Estimates for ideal, clean interfaces

compound	functional	remark	work of separation W_sep [J/m^2]
Rb2Se(111) (Fm-3m) covered by Ba3As2O8(0001) (R-3m)	ML-r2SCAN+rVV10	-	0.78
Rh(111) coating on B-type pentoxide-type Ta2O5(110)	ML-r2SCAN+rVV10	this method failed a lab check: a work of adhesion's change between two substrates	1.4